BaTiO3 (100) (Amm2)/Xe (111) (Fm-3m) heterostructure; ML-r2SCAN+rVV10 with HSE06 band edges; valence band offset of BaTiO3 with respect to Xe: 1.04 eV
amorphous Sn61Al27Zn12 oxide; ML-r2SCAN+rVV10 (remark: a learned potential made the glass); modulus of elasticity in tension: 136 GPa
Ca5GeP2 in P4/mmm, temperature: 300; ML-DFT-r2SCAN; directionally averaged lattice thermal conductivity κl at room temperature for a monoisotopic composition (Peierls–Boltzmann equation, r2SCAN): 2.65 W m-1 K-1
amorphous Si0.86Mg0.14O1.54N0.21; ML-DFT-HSE06 (remark: a learned potential made the glass); estimated bandgap with tail states: 4.97 eV
MnVAs2O7 in C2, no. 5, at T = 300 K; ML-r2SCAN+U; isotopically pure lattice thermal conductivity: 2.08 W m-1 K-1
amorphous Y24Te23Se53 (at.%); ML-r2SCAN+rVV10 (remark: a learned potential made the glass); formation energy per atom (E_form): -0.90 eV/atom
actinium yttrium scandium oxide (AcYSc2O6) in Pmn21, no. 31; ML-DFT-r2SCAN; high-frequency dielectric constant ε∞ (r2SCAN): 4.45
I-42d CdSnP2(110) on Fm-3m LiI(100); ML-r2SCAN+rVV10 with HSE06 band edges; valence band offset of CdSnP2 with respect to LiI: 1.03 eV
a-HfO2–Pt3Re interface; ML-DFT-r2SCAN (remark: a learned potential made the glass); work of separation with slabs frozen at the interface geometry: 1.66 J/m²
potassium rubidium cobalt bromide (KRbCoBr4) in P21/m, no. 11, (001) face; ML-r2SCAN+U+rVV10; surface energy per unit area: 0.17 J/m²
Mg(HSeO3)2·4H2O in C2/c, no. 15; ML-r2SCAN+rVV10; G: 12.0 GPa
TiAl(101) on NaCl(001) (rock salt structure); ML-r2SCAN+rVV10 with HSE06 band edges; Schottky barrier to the conduction band: 2.16 eV
V solute in hcp Co at 650 K; ML-DFT-r2SCAN; segregation free energy at grain boundaries (ΔF_seg): -0.16 eV
amorphous Nb0.8Ba0.2O2.2 on InP; ML-r2SCAN with hybrid band edges (remark: a learned potential made the glass; this method failed a lab check); conduction band offset of Nb0.8Ba0.2O2.2 with respect to InP: 1.59 eV
LaNi3 deposited on H-terminated diamond (001); ML-r2SCAN with HSE06 band edges (remark: this method failed a lab check); Schottky barrier to the conduction band: 3.28 eV
scandium copper iron silicide (ScCu2FeSi) in P4/nmm, no. 129; ML-DFT-r2SCAN; estimated bandgap energy: 0.00 eV
Sc2Sb deposited on AlGaAs2 (001); ML-r2SCAN with HSE06 band edges (remark: this method failed a lab check); Schottky barrier to the conduction band: 0.62 eV
ordered Mg1.8Zn1.2SiPN5 in P1, no. 1; ML-r2SCAN+rVV10; electron band mass: 0.42 m0
Ti6Al2CN in Fm-3m, no. 225; ML-DFT-r2SCAN; formation energy: -0.87 eV/atom
lanthanum aluminum oxide (La3Al5O12) in P63/m, no. 176, (10-11) face; ML-DFT-r2SCAN; surface energy per unit area: 1.38 J/m²
zinc magnesium fluoride (ZnMg2F6) in C2/m, no. 12, (20-1) face; ML-DFT-r2SCAN; surface energy per unit area: 0.60 J/m²
amorphous Sb16Ge23P13Te48; ML-r2SCAN+rVV10 (remark: a learned potential made the glass); formation energy per atom (E_form): 0.07 eV/atom
ordered Na1.5Li1.5SbF8 in Pca21, no. 29; ML-r2SCAN+rVV10; hole effective mass: 33 m0
lanthanum rhenium hydride (La2ReH6) in Fm-3m, no. 225; ML-DFT-r2SCAN; estimated bandgap energy: 0.00 eV
scandium aluminum arsenide (ScAl13As14) in R3, no. 146, at T = 300 K; ML-r2SCAN+rVV10; isotopically pure lattice thermal conductivity: 36 W m-1 K-1
amorphous Ni37Fe27Co26Zr10 (at.%); ML-DFT-r2SCAN (remark: a learned potential made the glass); mass density: 8.31 g/cc
calcium zinc oxide (Ca4ZnO5) in C2/c, no. 15, (100) face; ML-r2SCAN+rVV10; E_vac − E_VBM: 4.47 eV
gallium chromium selenide (GaCrSe3) in P-42c, no. 112; ML-DFT-r2SCAN; high-frequency dielectric constant ε∞ (r2SCAN): 8.9
InSi2Sb in P-3m1; ML-r2SCAN+rVV10; estimated bandgap energy: 0.00 eV
Al in P63/mmc, dilute Ti solute; ML-DFT-r2SCAN; solution energy relative to the elemental solute: -1.07 eV
P2OF4 in C2/c; ML-DFT-r2SCAN; electron band mass: 2.40 m0
Zn in the Ag matrix (T = 900 K); ML-DFT-r2SCAN; segregation free energy at grain boundaries (ΔF_seg): -0.15 eV